# Estimates from a network trained on simulations for known or invented materials

1. Pt2La4SrBa (R3m, No. 160): ML-r2SCAN unscreened Drude plasma frequency ħω_p 1.9 eV